All values below are estimates from a machine-learned model of what the named method would give, not calculations or measurements. Some random noise has been added.

The ML-HSE06 prediction for the neutral binding energy (referenced to the two isolated neutral defects, positive if pairing is favoured) of the nearest-neighbour configuration of N at a site normally held by As and a single Ge atom replacing Al in zinc-blende AlAs is -0.3 eV.
When the Te-on-O substitution and Bi on the Ge sublattice on neighbouring sites in rutile GeO2 (remark: all defects neutral) is treated with ML-HSE06, the defect-defect binding energy is about -0.12 eV.
Question: For the 1NN complex of substitutional F on the O site with vanadium occupying one Mg site in MgO, what is the neutral complex binding energy in ML-HSE06? Answer: about 0.7 eV.
In the ML-HSE06 description of the nearest-neighbour configuration of a single B interstitial and one B atom in place of a host Ga atom in InGaZnO4 (P2/m) (remark: all defects neutral), the defect-defect binding energy is 2.0 eV.
The value we adopt for the ML-HSE06 pair stabilization energy (energy saved by combining two neutral defects into a neutral complex) of substitutional N on the Se site immediately neighbouring interstitial Ta in bulk 2H-WSe2 is 2.91 eV.
